To the reader: each result here is what a machine-learned model estimates the named functional would give, not a calculation or measurement. Some random noise has been added.

The ML-HSE binding energy (positive if they attract) (between neutral defects) for the gallium-tungsten pair (Ga_Cd–W_Cd) in cadmium telluride (CdTe) is about 0.2 eV.
Our ML-HSE estimate of the Eb (positive = bound) for neutral defects for a Zr interstitial next to substitutional F on the O site (Zr_i–F_O) in rutile SnO2 (#136) is -0.67 eV.
As for a pair of adjacent defects in 1L-WSe2 comprising a single Se vacancy and the tungsten adatom, the pair dissociation energy (energy needed to split the neutral pair into isolated neutral defects) with ML-HSE comes out at 1.9 eV.
If you need the pair binding energy for neutral defects (positive if bound) for a C substitutional on O next to an Y substitutional on Hf in m-hafnia, ML-HSE gives 1.1 eV.
In this work, the binding energy Eb (neutral pair from neutral constituents, positive if bound) for the complex formed by an interstitial Nb atom and an interstitial N atom in cubic ZnS at the ML-HSE level is 5.2 eV.
For the binding energy of the complex for neutral defects (isolated defects minus complex) of an interstitial sulfur atom neighboring an interstitial hydrogen atom (S_i–H_i) in rutile stannic oxide, ML-HSE yields 0.79 eV.
Note on an Y_B-N_As pair in zinc-blende boron arsenide: association energy (energy cost of separating the pair) for neutral defects with ML-HSE is 3.44 eV.
